Estimated by a model fitted to DFT

ML-estimated r²SCAN+rVV10 gives a film of lead(111) on dimolybdenum nitride (100) (anti-anatase structure) (remark: this method has passed no lab check, and failed one on pairs that react) a work of separation of 1.7 J/m².